Machine-learning estimates for materials that may not exist (not first-principles results):

ML-r2SCAN with spin–orbit coupling predicts that BiWO4Cl (P-1, No. 2) has a valence-band spin-splitting strength αv of 0.0000 eV Å.
ML-r2SCAN with spin–orbit coupling predicts that CsBa2Br5 (P2_1/c, No. 14) has a valence-band spin-splitting strength αv of 0.0000 eV Å.